These calculated values have been blurred a little, so none is exact.

Approximate r2SCAN+rVV10 puts the unrelaxed work of separation W_sep for 1L-PtSe2 supported on NbSe2 at about 0.11 J m⁻².
Approximate DFT-r2SCAN puts the unrelaxed work of separation for a crystalline W3Zr gate on amorphous HfO2, with 2 O/nm² at the interface (remark: a learned potential made the glass) at 3.26 J m⁻².
When largely disordered PbZr on amorphous HfO2 with 2 O/nm² between them (remark: a learned potential made the glass) is treated with approximate DFT-r2SCAN, the unrelaxed work of separation is 2.78 J m⁻².
In this work, the unrelaxed work of separation for a Pt3Os gate on amorphous HfO2 (remark: a learned potential made the glass) at the approximate DFT-r2SCAN level is 1.68 J m⁻².
In this work, the unrelaxed work of separation W_sep for monolayer SnS on Al(111) at the approximate r2SCAN+rVV10 level is 0.70 J m⁻².
Property: unrelaxed work of separation W_sep; system: 1L-WSSe (Se side down) supported on PdBi2; approximate r2SCAN+rVV10 value: about 0.3 J m⁻².
The approximate DFT-r2SCAN number for the unrelaxed work of separation of an Al3Mg gate on amorphous HfO2 (remark: a learned potential made the glass) is about 1.71 J m⁻².
According to approximate DFT-r2SCAN, the unrelaxed work of separation for a crystalline Hf3NbC4 gate on amorphous HfO2, with 2 O/nm² at the interface (remark: a learned potential made the glass) equals about 3.6 J m⁻².
